Rough figures, taken from calculations and perturbed at random.

Approximate r²SCAN transition level above valence band (+1/0) for the F-Si pair (F(O)–Si(Hf)) in monoclinic hafnium oxide: 4.39 eV.
Next is a vacancy of Hf next to interstitial H in HfZrO4 (Pc, an ordered alloy), where approximate HSE06 puts the transition level above valence band (-1/-3) at 2.00 eV.
In approximate r²SCAN, the transition level above valence band (+4/+2) associated with the Li-P pair (Li(Ga)–P(N)) in wurtzite gallium nitride (remark: Li_Ga–P_N(+4) can rearrange into a lower defect; Li_Ga–P_N(+4) has rearranged away from the named sites; Li_Ga–P_N(+2) can rearrange into a lower defect; Li_Ga–P_N can rearrange into a lower defect) is about -0.90 eV.
The transition level above valence band (+7/+5) that approximate r²SCAN assigns to the C-H pair (C(O)–H(i)) in monoclinic zirconia (P21/c, monoclinic) (remark: C_O–H_i(+7) may not be converged; C_O–H_i(+5) may not be converged) is about 1.3 eV.
The transition level above valence band (+2/+1) obtained with approximate HSE06 for the W-vacancy pair (W(In)–V(Ga)) in IGZO (P2/m, monoclinic, an ordered alloy) (remark: W_In–v_Ga can rearrange into a lower defect) is about 0.85 eV.
Note that the approximate r²SCAN transition level above valence band (-1/-2) for the B-B pair (B(C)–B(C)) in 4H-silicon carbide is about 0.77 eV.
For the transition level above valence band (0/-1) for the C-Si pair (C(O)–Si(Ga)) in β-gallium oxide (C2/m, monoclinic), the approximate r²SCAN value is 2.90 eV.
The transition level above valence band (0/-1) that approximate r²SCAN assigns to the Sc-Sc pair (Sc(Al)–Sc(Al)) in wurtzite aluminum nitride is about 4.3 eV.
With approximate r²SCAN, the transition level above valence band (+1/0) for the F-N pair (F(O)–N(O)) in α-quartz germanium dioxide (P3121, trigonal) (remark: F_O–N_O(+1) has rearranged away from the named sites; F_O–N_O(0) has rearranged away from the named sites) is 0.42 eV.
Result for the C-Hf pair (C(O)–Hf(Si)) in α-quartz silica (remark: C_O–Hf_Si(-1) has rearranged away from the named sites; C_O–Hf_Si(-2) has rearranged away from the named sites), approximate PBE0 level, transition level above valence band (-1/-2): about 5.4 eV.
Question: For the Si-Zr pair (Si(Sc)–Zr(Sc)) in cubic scandium oxide, what is the transition level above valence band (0/-1) in approximate PBE0? Answer: 5.6 eV.
For the Ti-Y pair (Ti(Al)–Y(Al)) in sapphire (alumina), the transition level above valence band (+1/0) at the approximate PBE0 level of theory is 4.25 eV.
Density functional theory with approximate HSE06 puts the transition level above valence band (0/-1) for Mg on Ga's site next to Mg on Ga's site in β-Ga2O3 (C2/m) at 0.7 eV.
In the case of the Se-Se pair (Se(Si)–Se(Si)) in silicon-I, the transition level above valence band (+2/+1) from approximate r²SCAN is 0.2 eV.
The transition level above valence band (+1/-3) that approximate PBE0 assigns to substitutional C on the La site in A-lanthanum oxide (remark: C_La(-3) can rearrange into a lower defect; C_La can rearrange into a lower defect; the host may rearrange around C_La(-3)) is about 4.46 eV.
